Estimates, from a fitted model

Columns: ML-estimated band gap energy [electronvolts]; ML-estimated volume modulus [GPa]; ML-estimated melting temperature T_m [K]; ML-estimated linear thermal expansion coefficient [10⁻⁶/K]; ML-estimated characteristic Debye temperature [K]
Eu$_3$As$_2$Se$_8$ | 1.13 41.6 1100 14 190
V0.6P1.4O5 | 2.67 30.2 950 13 460
Bi2GdO4F | 2.67 87 1500 12 290
Mn$_{0.91}$Zn$_{0.09}$Ga$_2$Se$_4$ (manganese zinc gallium selenide) | 2.54 44.1 1300 9 240
In$_{0.96}$Ag$_{0.04}$Se (indium silver selenide) (Fm$\bar{3}$m) | 0.97 47.3 1000 19 180
Cs$_4$Cu$_3$Bi$_9$O$_{17}$ (cesium copper bismuth oxide) | 1.86 42.0 1100 16 200
CdAg$_2$SnS$_4$ (cadmium silver tin sulfide) | 1.82 51 1200 4.8 200
Ba$_{0.3}$Sr$_{0.7}$Cu$_3$O$_4$ (barium strontium copper oxide) | 1.07 72 1400 14 340
NaSr4Ga7Se15 | 2.75 34.1 1200 14 220
Mg$_2$C (magnesium carbide) | 1.62 98 1800 11 800
Co$_2$O$_3$ (cobalt oxide) | 1.51 236 1800 8 620
Ca$_{0.8}$Cu$_{0.2}$Ta$_4$O$_{11}$ (calcium copper tantalum oxide) | 4.12 184 1900 4.9 350
HgGd2S4 | 2.08 71 1600 7.7 210
Y$_2$VAsO$_8$ | 3.99 139 1800 5.3 480
Zn$_{0.8}$Mg$_{0.2}$Al$_2$O$_4$ (zinc magnesium aluminum oxide) | 6.53 204 2100 6.8 760
NiO0.96S0.04 | 3.50 187 2100 11 590
Rb$_6$PSe$_5$Cl | 2.56 15.9 910 34 140
Bi$_{1.98}$Cr$_{0.02}$Te$_3$ (bismuth chromium telluride) (R$\bar{3}$m) | 0.16 33.5 860 15 160
CrH$_3$ (chromium hydride) | 2.46 66 770 18 650
CdTl$_2$SiSe$_4$ | 1.74 26.9 990 12 150
GeP2 | 1.47 41.5 990 13 350
Sr$_{1.7}$Ca$_{0.3}$ZnO$_2$Cl$_2$ | 3.85 63 1400 18 330
KLuTe$_2$ (potassium lutetium telluride) | 2.49 31.1 1600 18 180
Zn$_{0.84}$Mn$_{0.16}$Te (zinc manganese telluride) | 2.28 46.1 1300 9 210